Ca14NaO32Rh in C2/m was studied in ML-HSE06, where its estimated band gap Eg equals 2.7 eV.

GaSbTe in Pnma was studied in ML-GW (G0W0@r2SCAN), where its estimated band gap Eg equals 1.3 eV.